hexagonal GaS(0001)/cubic Ge(111) interface | ML-r²SCAN+rVV10 with HSE06 band edges | valence offset (film less substrate): -1.5 eV
Ca3Nb6Ti4O26 [P-62m], (10-10)-oriented surface, from the bulk band edges | ML-HSE | ionization potential: 8.4 eV
Sc3Pt3Al8 [C2/m] | ML-r²SCAN | shear modulus: 60 GPa
In5Ge [Cmcm], (021) surface | ML-GGA-PBEsol | work function: 4.0 eV
AgCu2SbTe4 [I-42m], (101)-oriented surface | ML-r²SCAN+rVV10 | surface energy: 0.4 J/m²
tetragonal BaS3(101) with a tetragonal FePt(100) overlayer | ML-r²SCAN+rVV10 with HSE06 band edges (remark: this method failed a lab check) | electron barrier: 1.3 eV
MgZnTeSe [R3m], copper interstitial (Cu_i), growth conditions most conducive to defect formation | ML-r²SCAN+rVV10 with HSE06 band edges (remark: further charges may be stable) | formation energy with Fermi level in mid gap: 1.4 eV
Sm2TeS2 [P-3m1] | ML-HSE06+D3 | energy of formation: -2.2 eV per atom
KIn3Te3 [P-1], (010) surface | ML-r²SCAN+rVV10 | ionization potential: 4.5 eV
Sc3Nb4C3P4 [R-3m] | ML-GGA-PBEsol | estimated band gap: 0.0 eV
Y2Pd6Sb3 [P-62m] | ML-r²SCAN | estimated band gap: 0.0 eV
C20H28S4 [P-6m2], H_C–C_H double antisite, charge: 0 | ML-r²SCAN | energy to exchange two nearby atoms: 1.1 eV
Ta2Co2Au [P4/mbm] | ML-r²SCAN | plasma frequency: 2.9 eV
LuCu2Hf2F15 [R3c] | ML-PBE0 | estimated band gap: 6.1 eV
Fm-3m Cu(110) on Immm K2PtS2(011) | ML-r²SCAN+rVV10 with HSE06 band edges (remark: this method failed a lab check) | electron barrier: 0.6 eV
KTa0.25Nb0.75O3/KNb0.25Sb0.75O3 on PbZrO3(001) | an ML model of a dielectric-dependent hybrid + SOC (remark: this method failed a lab check) | hole barrier from the first layer into the second: 0.4 eV
Ga4SnO7 [Pmn21], substitutional antimony impurity at the tin site (Sb_Sn) | ML-HSE (remark: further charges may be stable) | transition level above valence band (+1/0): 2.9 eV
amorphous Sb13Si6Te75S6 | an ML model of a learned potential | density: 5.5 g/cm³
Ni [P63/mmc], dilute Si solute | ML-r²SCAN | heat of solution from its element: -1.5 eV
Sc3RuC4 on top of CdS(0001) | ML-r²SCAN | interface energy: -1.7 J/m²
Si0.34375Ge0.65625/Si0.65625Ge0.34375 heterostructure, (001) orientation, at the in-plane lattice constant of Si0.9375Ge0.0625 | ML-HSE06 + SOC (remark: this method failed a lab check) | electron barrier from the first layer into the second: -0.1 eV
LaGaOTe2 [Pbcm], (111)-oriented surface | ML-r²SCAN | ionization potential: 4.9 eV
In0.8125Al0.1875P/In0.25Ga0.75As0.4375Sb0.5625 heterostructure, (001) orientation, at the in-plane lattice constant of InAs0.5P0.5 | ML-HSE06 + SOC (remark: this method failed a lab check) | electron barrier from the first layer into the second: -0.2 eV
MgFe7P2 [I4/mmm] | ML-r²SCAN | plasma frequency: 3.3 eV
Zr6AgO [P-1] | ML-r²SCAN | estimated band gap: 0.0 eV
Ti4CrCu2Se12 [P21/c] | ML-r²SCAN | plasma frequency: 1.7 eV
ClF [I4mm], fluorine vacancy (V_F), growth conditions most conducive to defect formation | ML-r²SCAN with HSE06 band edges (remark: further charges may be stable) | formation energy with Fermi level in mid gap: 0.8 eV
Cd5Se4S [R3m], (01-18)-oriented surface, from the bulk band edges | ML-HSE | ionization potential: 6.3 eV
La4NiGe [C2/c] | ML-r²SCAN | resistivity at 300 K: 229 μΩ cm
Ca3B2N4 [C2/c], (110)-oriented surface, from the bulk band edges | ML-r²SCAN | ionization potential: 3.5 eV
Cu2SbBa2 [C2/m], (20-1) surface | ML-r²SCAN | surface energy: 0.4 J/m²
In0.5625Al0.25Ga0.1875As/GaP heterostructure, (001) orientation, at the in-plane lattice constant of GaAs | ML-HSE06 + SOC (remark: this method failed a lab check) | hole barrier from the first layer into the second: 0.3 eV